Surrogate-model predictions:

[ML-r²SCAN+rVV10 with HSE06 band edges] P-6m2 NbN(10-10) on C2/c Ta2O5(100) (remark: this method failed a lab check): n-type SBH = 1.71 eV